Estimated by a model fitted to DFT

ML-HSE06 gives the Hf_i-Li_i complex in monoclinic HfO2 a binding energy (Fermi level at the host's own trapped hole's level) of -0.54 eV.